Machine-learning estimates, not calculations

[ML-estimated r²SCAN+rVV10] Fm-3m MgSe(100) on Fd-3m Si(100): ideal work of separation (W_sep) = 0.77 J m-2
[ML-estimated r²SCAN+rVV10] CuAu(101) coating on Mo-terminated Mo2B(001) (remark: this method has passed no lab check, and failed one on pairs that react): separation work = 3.83 J m-2
[ML-estimated r²SCAN+rVV10] IrO2(100)/RbCl(100) interface (remark: this method failed a lab check: work of separation): ideal work of separation (W_sep) = 0.62 J m-2
[ML-estimated r²SCAN+rVV10] Re(0001) coating on HfGeO4(112) (remark: this method failed a lab check: a work of adhesion's change between two substrates): separation work = 2.18 J m-2
[ML-estimated r²SCAN+rVV10] YAg(111)/PdAs2(111) interface: ideal work of separation (W_sep) = 3.74 J m-2
[ML-estimated r²SCAN+rVV10] SrCN2(01-12)/SrGd2O4(001) interface: ideal work of separation (W_sep) = 0.92 J m-2
[ML-estimated r²SCAN+rVV10] NbAu2(10-10)/BP(110) interface (remark: this method failed a lab check: work of separation): ideal work of separation (W_sep) = 3.36 J m-2
[ML-estimated r²SCAN+rVV10] P-3m1 MgBe2N2(10-11) on Cmcm KCuO2(010): ideal work of separation (W_sep) = 0.78 J m-2